- Ag2Cu4Ta10W6Y3 (#12): ML-r2SCAN quasi-static Q_LSPR (−ε1/ε2) at 633 nm 0.04
- Nb7NiSn14W (P63/mmc): ML-r2SCAN quasi-static Q_LSPR (−ε1/ε2) at 633 nm 0.00
- La5Ti (P3m1): ML-r2SCAN quasi-static Q_LSPR (−ε1/ε2) at 633 nm 0.55
- Cu2In4MgPd3 (#166): ML-r2SCAN quasi-static Q_LSPR (−ε1/ε2) at 633 nm 0.76
- Ca4InGa2GeAu7 (C2/m): ML-r2SCAN quasi-static Q_LSPR (−ε1/ε2) at 633 nm 0.46
- In10SrY3Zn2 (#38): ML-r2SCAN quasi-static Q_LSPR (−ε1/ε2) at 633 nm 0.36
- Ag2Ba5Zn (#140): ML-r2SCAN quasi-static Q_LSPR (−ε1/ε2) at 633 nm 1.01
- Pd4RhZn5 (#123): ML-r2SCAN quasi-static Q_LSPR (−ε1/ε2) at 633 nm 0.45
- AlB2Co2 (#141): ML-r2SCAN quasi-static Q_LSPR (−ε1/ε2) at 633 nm 0.03
- Y2IrPd3Ga4 (P4mm): ML-r2SCAN quasi-static Q_LSPR (−ε1/ε2) at 633 nm 0.75
- Au2PtSn3 (#167): ML-r2SCAN quasi-static Q_LSPR (−ε1/ε2) at 633 nm 0.60
- TiCu5SiGe3 (P4/mbm): ML-r2SCAN quasi-static Q_LSPR (−ε1/ε2) at 633 nm 0.17
- MoVZr2 (#123): ML-r2SCAN quasi-static Q_LSPR (−ε1/ε2) at 633 nm 0.10
- Ba3Nb16O48RbSr12 (#6): ML-r2SCAN quasi-static Q_LSPR (−ε1/ε2) at 633 nm 2.44
- AsGeMg4Pt2 (#123): ML-r2SCAN quasi-static Q_LSPR (−ε1/ε2) at 633 nm 0.81
- Pd4PtAg3 (Imma): ML-r2SCAN quasi-static Q_LSPR (−ε1/ε2) at 633 nm 0.64
- NiAg2Ga (P4/mmm): ML-r2SCAN quasi-static Q_LSPR (−ε1/ε2) at 633 nm 0.37
- NbCa2Rh3 (P4/mmm): ML-r2SCAN quasi-static Q_LSPR (−ε1/ε2) at 633 nm 0.15
- TiTaNi (Fmmm): ML-r2SCAN quasi-static Q_LSPR (−ε1/ε2) at 633 nm 0.26
- Ni2Sr (#74): ML-r2SCAN quasi-static Q_LSPR (−ε1/ε2) at 633 nm 0.15
- Al5CaZn7 (#44): ML-r2SCAN quasi-static Q_LSPR (−ε1/ε2) at 633 nm 0.77
- Hf4AlFe8Ge2 (I4/mmm): ML-r2SCAN quasi-static Q_LSPR (−ε1/ε2) at 633 nm 0.00
- Co2Pt3SbSc6 (#71): ML-r2SCAN quasi-static Q_LSPR (−ε1/ε2) at 633 nm 0.02
- Ga9Rh2Sc3 (#71): ML-r2SCAN quasi-static Q_LSPR (−ε1/ε2) at 633 nm 0.00